Estimated by a model fitted to DFT

With ML-estimated HSE06, we obtain for a complex of copper in an interstitial position and sodium in an interstitial position in α-quartz silicon(IV) oxide (P3<sub>2</sub>21, no. 154) an E<sub>bind</sub> (neutral defects, energy cost of separating the pair) of 3.96 eV.
Calculations on Ca on In's site next to interstitial O in bixbyite In2O3 (Ia-3) with ML-predicted HSE06 yield an E<sub>bind</sub> (Ca<sub>In</sub>′ + O<sub>i</sub><sup>•</sup> ⇌ (Ca<sub>In</sub>–O<sub>i</sub>)<sup>×</sup>, energy cost of separating the pair) of 1.09 eV.
With estimated HSE06, we obtain for a complex of germanium incorporated on the aluminum sublattice and phosphorus incorporated on the aluminum sublattice in alpha-aluminium oxide an E<sub>bind</sub> (neutral defects, energy cost of separating the pair) of 0.92 eV.
Calculations on a complex of carbon incorporated on the oxygen sublattice and cobalt in an interstitial position in ZnO (zinc monoxide) with ML-HSE06 yield an E<sub>bind</sub> (C<sub>O</sub><sup>•</sup> + Co<sub>i</sub><sup>••</sup> ⇌ (C<sub>O</sub>–Co<sub>i</sub>)<sup>•••</sup>, energy cost of separating the pair) of 1.09 eV.